These calculated values have been blurred a little, so none is exact.

Evaluating the electron barrier from the first layer into the second for the Ga0.3125Al0.6875Sb/MgTe0.4375S0.5625 heterojunction, (110) orientation, at the in-plane lattice constant of Al0.6875Ga0.3125Sb (remark: this method failed a lab check: barrier for electrons) with approximate HSE06 + SOC gives -0.37 eV.
Within the approximate HSE06 hybrid DFT approximation, the partition energy (inside In0.5Al0.5As less inside In0.5Ga0.5As) for In0.5Al0.5As on (001) In0.5Ga0.5As with Bi substitution for As at the interface (incorporated dose: 1.44x10^14 at/cm2) takes the value about 0.10 eV.
For Al on B's site next to B on N's site in h-BN (P63/mmc), the transition level below conduction band (0/-1) at the approximate HSE06 hybrid DFT level of theory is about 1.8 eV.
The approximate r²SCAN+rVV10 with HSE06 band edges value of the hole barrier from the lower sheet into the upper for ZnPS3/WSe2 bilayer (remark: this method failed a lab check: barrier for holes) is about 1.12 eV.
As for amorphous HfSiO4 with a crystalline TaC metal gate, with 4.5 O/nm² at the interface (remark: a learned potential made the glass), the unrelaxed work of separation with approximate r2SCAN meta-GGA comes out at 2.5 J/m².
For the binding energy (positive if they attract) (Ge_Zr(-2) + Sr_Zr(-2) → Ge_Zr–Sr_Zr(-4)) of a strontium–germanium defect pair (Sr_Zr–Ge_Zr) in monoclinic zirconia (P21/c), approximate HSE06 hybrid DFT yields -0.61 eV.
For migration of the cobalt interstitial in bixbyite scandium oxide (charge state +1, unpaired electrons: 2), the migration barrier (in all three dimensions) at the approximate HSE06 hybrid DFT level of theory is 0.96 eV.
Entry for Ge on (001) Si with Sn substitution for either Ge or Si at the interface (incorporated dose: 1.69x10^14 at/cm2): approximate HSE06 hybrid DFT segregation energy (from the interior of Si) = -0.04 eV.
The approximate r2SCAN meta-GGA value of the segregation energy per defect for a Σ9(221) Cu grain boundary with the atom at the expanded site removed is about -0.8 eV.
Density functional theory with approximate r²SCAN+rVV10 puts the work of separation for a B2 VTc(110)/hexagonal La10Si8O3(10-10) junction at about 3.14 J/m².
